{"formula": "Ba3SrCa4N4", "sg": "P-3m1", "xc": "ML-DFT (r2SCAN)", "predicted band gap Eg [eV]": 0.00}
{"formula": "Sr2RhVO6", "sg": "I4/m", "xc": "ML-r²SCAN+U", "predicted band gap Eg [eV]": 0.50}
{"formula": "NiPdAu3", "sg": "Cm", "xc": "ML-DFT (r2SCAN)", "predicted band gap Eg [eV]": 0.00}
{"formula": "Sr2GaSi", "sg": "Amm2", "xc": "ML-DFT (r2SCAN)", "predicted band gap Eg [eV]": 0.00}